Surrogate-model predictions

crystal; method; remark; work of separation [J/m²]
P-6m2 NbN(10-11) on Cmcm ZrSi2(001); ML-predicted r²SCAN+rVV10; -; 3
Pm-3m Sc3InN(111) on 6H SiC(0001)B; ML-predicted r²SCAN+rVV10; this method failed a lab check: work of separation; 4.6
hexagonal La(0001)/CsCl-type VTc(111) interface; ML-predicted r²SCAN+rVV10; -; 3.5
hexagonal close-packed Lu(0001)/orthorhombic InS(010) interface; ML-predicted r²SCAN+rVV10; this method failed a lab check: work of separation; 3.2
delafossite PtCoO2(0001)/orthorhombic Ru2Si(010) interface; ML-predicted r²SCAN+rVV10; -; 5.7
P-3m1 PtTe2(0001) on F-43m GaP(111)B; ML-predicted r²SCAN+rVV10; this method failed a lab check: work of separation; 0.5
orthorhombic RuGa2(001)/trigonal BaMg2Sb2(0001) interface; ML-predicted r²SCAN+rVV10; -; 1.7
cubic TaN(100)/cubic Pd13Te3(100) interface; ML-predicted r²SCAN+rVV10; -; 2.6